Values estimated by a neural network for known or invented materials (not first-principles results)

Task: estimate the ML-r2SCAN+rVV10 result for amorphous Zn41Sb28Ca25In6 oxide (remark: a learned potential made the glass).
Answer: elastic modulus 88 GPa

Task: estimate the ML-r2SCAN+rVV10 result for amorphous Si–B–C (42 at.% Si, 5 at.% B and 53 at.% C, 2.400 g/cc) (remark: a learned potential made the glass).
Answer: elastic modulus 217 GPa

Q: What does ML-r2SCAN+rVV10 give for amorphous Te0.47Hf0.4In0.13O1.935 (remark: a learned potential made the glass)?
A: The elastic modulus is 73 GPa.

Q: What does ML-r2SCAN+rVV10 give for amorphous Pb0.6Si0.4O1.4 (remark: a learned potential made the glass)?
A: The elastic modulus is 39 GPa.